tetragonal GeO in P4/nmm; ML-r2SCAN+rVV10; E_coh (SOC): 4.57 eV per atom
PdCrSi in P4/nmm; ML-r2SCAN; E_coh (SOC): 4.46 eV per atom
tetragonal Ca2CuIn in P4/mmm; ML-r2SCAN; E_coh (SOC): 2.90 eV per atom
TiNb14Rh in Cmmm; ML-r2SCAN; E_coh (SOC): 6.25 eV per atom
tetragonal HfNb2In in P4/mmm; ML-r2SCAN; E_coh (SOC): 5.34 eV per atom
rhombohedral HfSc7TiGa3N3 in R3m; ML-r2SCAN; E_coh (SOC): 5.28 eV per atom
orthorhombic La4YRh5 in Cmmm; ML-r2SCAN; E_coh (SOC): 5.29 eV per atom
triclinic Fr3CaTl16TeI18Br in P-1; ML-r2SCAN+rVV10; E_coh (SOC): 2.24 eV per atom
hexagonal CaPt2Au in P63/mmc; ML-r2SCAN; E_coh (SOC): 4.65 eV per atom
orthorhombic Na3Br2Cl in Immm; ML-r2SCAN+rVV10; E_coh (SOC): 3.14 eV per atom
monoclinic Cs2Sr2Se2S in C2/m; ML-r2SCAN+rVV10; E_coh (SOC): 3.84 eV per atom
trigonal Fr3HgIr2I4Br8 in P3m1; ML-r2SCAN+rVV10; E_coh (SOC): 2.69 eV per atom
monoclinic Rb2PbGe in C2; ML-r2SCAN+rVV10; E_coh (SOC): 2.22 eV per atom
triclinic H20C12NCl4O3 in P-1; ML-r2SCAN+rVV10; E_coh (SOC): 4.27 eV per atom
rhombohedral Sc5Cd2InBi3Sb4 in R-3m; ML-r2SCAN; E_coh (SOC): 3.28 eV per atom
tetragonal Mg2Zr2Mn2Pd13Au in I4/mmm; ML-r2SCAN; E_coh (SOC): 4.55 eV per atom
Al2W3Mo4 in P-3m1; ML-r2SCAN; E_coh (SOC): 5.91 eV per atom
monoclinic C10H9Br4N3Pt in P21/m; ML-r2SCAN+rVV10; E_coh (SOC): 4.69 eV per atom
rhombohedral NiAl2Te4 in R-3m; ML-r2SCAN+rVV10; E_coh (SOC): 3.41 eV per atom
InGa2Ir2Au in P4/mmm; ML-r2SCAN; E_coh (SOC): 4.28 eV per atom
MnNbV2Ge2Ir18 in Pmm2; ML-r2SCAN; E_coh (SOC): 6.26 eV per atom
monoclinic NaSb(SO4)2 in P21/c; ML-r2SCAN; E_coh (SOC): 4.26 eV per atom
hexagonal PaSnS2 in P63/mmc; ML-r2SCAN; E_coh (SOC): 5.00 eV per atom
Mn3B3O7F in Pna21; ML-r2SCAN; E_coh (SOC): 5.93 eV per atom